ML-r2SCAN gives N12P6SeSr4 (space group I-43m) (temp. 300 K) a heat capacity at constant volume (C_v) of 1.77 MJ/(m³ K).
ML-r2SCAN predicts that BaGeN2 (space group Cmce) (at 300 K) has a heat capacity at constant volume (C_v) of 1.93 MJ/(m³ K).
ML-r2SCAN predicts that KLuO7P2 (space group P21/c) (temp. 300 K) has a heat capacity at constant volume (C_v) of 1.85 MJ/(m³ K).
ML-r2SCAN+rVV10 gives Ge2Al2S5 (space group P-3m1) (at 300 K) a heat capacity at constant volume (C_v) of 1.73 MJ/(m³ K).